# Surrogate-model predictions (not first-principles results)

With ML-r2SCAN, we obtain for melt-quenched amorphous Al0.38Si0.31Mg0.31O1.5 (remark: a learned potential made the glass) a formation energy E_f of -3.0 eV/atom. Calculations on amorphous Sb72Al24La4 oxide with ML-r2SCAN (remark: a learned potential made the glass) yield a formation energy E_f of -2.1 eV/atom. With ML-r2SCAN, we obtain for amorphous Si52Al48 oxide (remark: a learned potential made the glass) a formation energy E_f of -3.0 eV/atom. Calculations on melt-quenched amorphous Ga14Ge30S18Si38 with ML-r²SCAN+D3 (remark: a learned potential made the glass) yield a formation energy E_f of -0.3 eV/atom.